Estimates from a network trained on simulations:

We ran ML-r2SCAN+rVV10 with HSE06 band edges on a Pt₃Sn(111) contact to monolayer WSi₂N₄ (remark: this method failed a lab check) and found that its Schottky barrier height for electrons is 1.56 eV.

When a dilute Mn solute in Ge (I4₁/amd) is calculated with ML-r2SCAN meta-GGA, the enthalpy of dissolution of the solute from its elemental form is 0.51 eV.

When a neutral missing Cu atom (Va(Cu)) in CsCuVBa₄ (I-4) (Cu-rich) is calculated with ML-r2SCAN+rVV10, the energy of formation is 0.09 eV.

We ran an ML model of a dielectric-dependent hybrid + SOC on a KTaO₃/LaSc₀.₅Lu₀.₅O₃ heterostructure, coherently strained to (001)-oriented AgNbO₃ (remark: this method failed a lab check) and found that its VBO (KTaO₃ − LaSc₀.₅Lu₀.₅O₃) is -0.58 eV.

When ThV₄O₁₂ (I4₁/acd) is calculated with ML-r2SCAN0, the high-frequency dielectric constant is 3.34.

We ran ML-r2SCAN+U on Cu2NiO3 (Pmmn) and found that its electron effective mass m* is 3.3 m_0.

We ran ML-r2SCAN meta-GGA on CaCoGa (P-62m) and found that its ħω_p is 2.45 eV.

We ran ML-r2SCAN+rVV10 on S and Nb on each other's sites in Nb₂S (P4/nmm) (charge: 0) and found that its swap energy ΔE_swap for two nearby atoms is 3.30 eV.

When As₄₈Sb₉Se₄₃ glass (at.%) is calculated with an ML model of a learned potential, the dens. is 4.51 g/cm³.

When Ir(111) on ZnAl2O4(001) (spinel structure) is calculated with ML-r2SCAN+rVV10 with HSE06 band edges, the Schottky barrier height for electrons is 3.15 eV.

We ran ML-r2SCAN meta-GGA on the (12-35) facet of Ca₂CoZn₃ (R-3m) and found that its WF is 2.96 eV.

We ran ML-r2SCAN+rVV10 on amorphous Ge25Sb12Te63 (remark: a learned potential made the glass) and found that its energy of formation is 0.05 eV atom⁻¹.